{"formula": "Zn0.1875Mg0.8125Se/In0.5Ga0.5As heterojunction on InP(001)", "xc": "ML-HSE06 + spin-orbit coupling", "remark": "this method failed a lab check", "electron barrier from the first layer into the second [eV]": -0.92}
{"formula": "bilayer BiAsO4", "xc": "ML-r2SCAN+rVV10", "remark": "this method failed a lab check", "work of separation [J/m²]": 0.437}